Approximate values from a learned model (not first-principles results)

Q: What does ML-r2SCAN give for TiSnTeO$_6$ (space group Aea2)?
A: The low-frequency dielectric constant is 30.7.

Q: What does ML-r2SCAN give for Ca$_2$Ge$_7$O$_{16}$ (space group R$\bar{3}$)?
A: The low-frequency dielectric constant is 12.7.

Q: What does ML-r²SCAN+U, with HSE06's ε∞ give for Mn$_5$W(PO$_4$)$_6$ (space group P1)?
A: The low-frequency dielectric constant is 9.7.

Q: What does ML-r2SCAN give for Ca3Ga2S6 (space group I41/a)?
A: The low-frequency dielectric constant is 15.2.

Task: estimate the ML-r²SCANh result for W$_2$Si$_3$As$_3$S$_4$ (space group Pna2$_1$).
Answer: low-frequency dielectric constant 9.3

Q: What does ML-r²SCAN+rVV10 give for BiRuF7 (space group Cm)?
A: The low-frequency dielectric constant is 11.9.

Task: estimate the ML-r2SCAN result for Sr$_3$Cu$_2$O$_4$ (space group C2/m).
Answer: low-frequency dielectric constant 10.5

Task: estimate the ML-r²SCAN+rVV10 and HSE06 result for CH3CoNa3O7Nb2 (space group P21/m).
Answer: low-frequency dielectric constant 11.4